Estimates for ideal, clean interfaces

ML-estimated r2SCAN+rVV10 run on P63/mmc Nb2AlC(0001) on P63/mmc Na3Sb(0001) (remark: this method failed a lab check: work of separation) finished: W_sep = 1.4 J/m2
ML-estimated r2SCAN+rVV10 run on tetragonal BaNb₄O₆(100) grown on monoclinic Ni₃Sn₄(001) finished: W_sep = 2.1 J/m2